SrThZn2Ga2 (P-3m1) by ML-DFT-r2SCAN -> interband ε_2 at 5 eV 7.5
GaIr5Ta4 (P2/m) by ML-DFT-r2SCAN -> interband ε_2 at 5 eV 14
Sr4Sb2N (P1) by ML-DFT-r2SCAN -> interband ε_2 at 5 eV 7.6
Ba11AgSb16Pt6Au3 (P-4m2) by ML-r2SCAN+rVV10 -> interband ε_2 at 5 eV 7.1
Zn2AuGe (Fm-3m) by ML-DFT-r2SCAN -> interband ε_2 at 5 eV 3.5
Pd4CuSr2Ge3 (P-4m2) by ML-DFT-r2SCAN -> interband ε_2 at 5 eV 5.3
BiCu3Pt4Ca2 (P-4m2) by ML-DFT-r2SCAN -> interband ε_2 at 5 eV 5.9
Mn2VMg (Fdd2) by ML-DFT-r2SCAN -> interband ε_2 at 5 eV 7.0
AgPt4Sb (F-43m) by ML-DFT-r2SCAN -> interband ε_2 at 5 eV 6.8
SrY11Zn (P4/mmm) by ML-DFT-r2SCAN -> interband ε_2 at 5 eV 3.6
Sc2SiSe (P4/mmm) by ML-DFT-r2SCAN -> interband ε_2 at 5 eV 7.5
Y5Ru2Ge (I4/mcm) by ML-DFT-r2SCAN -> interband ε_2 at 5 eV 6.5
NbHfSb (P4/nmm) by ML-DFT-r2SCAN -> interband ε_2 at 5 eV 11
AgNi4Sc5 (P4/mmm) by ML-DFT-r2SCAN -> interband ε_2 at 5 eV 9
PtNi5Fe2Mn2 (C2/m) by ML-DFT-r2SCAN -> interband ε_2 at 5 eV 6.2
PtMo3Bi4InZn3 (C2/m) by ML-r2SCAN+rVV10 -> interband ε_2 at 5 eV 10
BaGeBiPd6Au2 (P-31m) by ML-DFT-r2SCAN -> interband ε_2 at 5 eV 5.3
Mo3Ta2Ti2 (C2/m) by ML-DFT-r2SCAN -> interband ε_2 at 5 eV 16
Ho8Sb4PS3 (R-3m) by ML-DFT-r2SCAN -> interband ε_2 at 5 eV 8.3
CaCu4Al3 (P4/mmm) by ML-DFT-r2SCAN -> interband ε_2 at 5 eV 5.4
Sn2CsGe3 (C2/m) by ML-DFT-r2SCAN -> interband ε_2 at 5 eV 7.4
Al2Ta2NiCa (P-3m1) by ML-DFT-r2SCAN -> interband ε_2 at 5 eV 7.3
InAuAg2Mg2Zr2 (P-4m2) by ML-DFT-r2SCAN -> interband ε_2 at 5 eV 10
Mn3Pd2Yb2 (C2/m) by ML-DFT-r2SCAN -> interband ε_2 at 5 eV 5.3